Surrogate-model predictions

| crystal | method | remark | ideal work of separation [J/m²] |
|---|---|---|---|
| hexagonal Be(101̄0) grown on orthorhombic RuGa₂(010) | ML-estimated r²SCAN+rVV10 | this method failed a lab check: work of separation | 3 |
| Fd-3m LaRu2(110) on Cmcm Gd3NbO7(100) | ML-estimated r²SCAN+rVV10 | this method failed a lab check: work of separation | 2.3 |
| orthorhombic Y₃Ge₅(001) grown on body-centered tetragonal In(101) | ML-estimated r²SCAN+rVV10 | - | 1.2 |
| hexagonal V₂AlC(0001) grown on cubic GaSb(111)A | ML-estimated r²SCAN+rVV10 | this method failed a lab check: work of separation | 3 |